Surrogate-model predictions

* 4H-carborundum (space group P6$_3$mc), vacancy-mediated niobium diffusion on the carbon sublattice, charge state -2: surrogate r2SCAN meta-GGA migration barrier 4.1 eV